Approximate values from a learned model for materials that may not exist (not simulated directly).

[an ML model of a dielectric-dependent hybrid with spin–orbit coupling] KTaxNb1−xO3 (x = 0.25)–BaxCa1−xHfO3 (x = 0.5) heterointerface, coherently strained to (001)-oriented NaTaO3 (remark: this method failed a lab check): barrier height for electrons going from KTa0.25Nb0.75O3 to Ba0.5Ca0.5HfO3 = 2.71 eV
[ML-r²SCANh] Bi6MoO12 [C2221]: static dielectric constant = 51.9
[ML-HSE06] Mg2Sn3O8 [R-3m]: predicted bandgap energy = 4.00 eV
[ML-HSE06 with spin–orbit coupling] InAs0.0625P0.9375/In0.75Ga0.25As0.6875P0.3125 on AlAs0.625Sb0.375(001) (remark: this method failed a lab check): barrier height for electrons going from InAs0.0625P0.9375 to In0.75Ga0.25As0.6875P0.3125 = -0.25 eV
[ML-r2SCAN] Rb2BaOs2Se7 [I4/mmm]: predicted bandgap energy = 0.00 eV
[ML-r²SCAN+rVV10] BaAu2Te2Se6 [P-4c2] (remark: without LO-TO splitting): top zone-centre optical mode = 232 cm^-1
[ML-r2SCAN] Y62Hf26B12 amorphous alloy (at.%) (remark: a learned potential made the glass): formation energy E_f = 0.10 eV per atom
[ML-r²SCAN with HSE06 band edges] CdP2 [P4_32_12], C_P, in the growth that favours it most (remark: further charges may be stable): defect formation energy with E_F halfway between the VBM and CBM = 2.15 eV
[ML-r2SCAN] Ir3Ga7 [I4mm]: bulk modulus K = 150 GPa
[ML-r2SCAN] Sc7VO12 [C2/c], (001) facet: ionization potential = 3.73 eV
[ML-HSE06 on a learned potential's paths] Fr2H14C16O7 [P1], oxygen vacancy diffusion, ion charge: 3, path: the easiest: migration barrier = 1.10 eV
[ML-r2SCAN] amorphous Fe58Si16B18Nb8 (remark: a learned potential made the glass): formation energy E_f = -0.08 eV per atom
[ML-HSE06] AcYH4I2O4 [P1], Ir on I's site (remark: further charges may be stable): transition level ε(0/+1) measured from the VBM = 1.40 eV
[ML-r²SCAN+rVV10] film of Ba4Ta2O9(0001) [P6_3/m] on Sr3BiN(110) [Pm-3m], lattice match 2 (remark: this method failed a lab check): work of separation = 1.19 J m-2
[ML-r2SCAN] Mg2Cu3Si [P63/mmc], (10-12) surface: work function = 3.82 eV
[ML-r²SCAN+rVV10 with HSE06 band edges] film of TiN(001) on HfO2(100) (polar orthorhombic hafnia structure): electron barrier height = 1.58 eV
[ML-r²SCAN+rVV10] a-ZnO–TiO2 (54 mol% ZnO, 46 mol% TiO2) (remark: a learned potential made the glass): formation energy E_f = -2.55 eV per atom
[ML-HSE06] Li3AgTa2Nb2O12 [Pn-3]: optical dielectric constant = 5.00
[ML-r²SCAN+rVV10] film of YCo5(10-10) [P6/mmm] on GeSb2Te4(0001) [R-3m] (remark: this method failed a lab check): work of separation = 2.06 J m-2
[ML-r²SCAN+U] Ti2NO6 [P4_2nm], (110) facet, from the bulk band edges: ionization potential = 7.02 eV
[ML-HSE06 with spin–orbit coupling] Si0.8125Ge0.1875/Cd0.125Mg0.875S on Si0.75Ge0.25(110) (remark: this method failed a lab check): barrier height for holes going from Si0.8125Ge0.1875 to Cd0.125Mg0.875S = 2.20 eV
[an ML model of the study of a defect (r²SCAN, against HSE06's band edges)] La3YO6 [R-3], interstitial H (remark: further charges may be stable): mid-gap defect formation energy in the most favourable chemical-potential limit = 0.80 eV
[ML-r²SCAN+rVV10] Rb2CdSnO4 [P-4m2]: electron effective mass = 0.37 m_e
[ML-r2SCAN] SrP [Pm-3m], (111) facet: work function = 2.42 eV
[ML-HSE06 with spin–orbit coupling] InxGa1−xAs (x = 0.8125)–In0.25Al0.4375Ga0.3125Sb heterointerface, coherently strained to (001)-oriented InAs (remark: this method failed a lab check): barrier height for electrons going from In0.8125Ga0.1875As to In0.25Al0.4375Ga0.3125Sb = 1.26 eV
[ML-r2SCAN] CaAlO2 [P-1]: shear modulus μ = 52 GPa
[ML-HSE06] Y8Hf3Ti3O24 [P1]: optical dielectric constant = 4.18
[ML-r2SCAN] CdSe(000-1) covered by NiAs: interfacial energy = 0.84 J m-2
[ML-r2SCAN] Ba3Pt4In7 [C2/m], neutral V_Ba, Ba-rich: formation enthalpy = 2.67 eV
[ML-r2SCAN] Ti3C [Cmme]: plasma frequency = 2.74 eV
[ML-r2SCAN] HfRuPtGa [Imm2]: plasma frequency = 4.42 eV
[ML-r2SCAN] LiMg2F5 [Cmcm]: predicted bandgap energy = 7.70 eV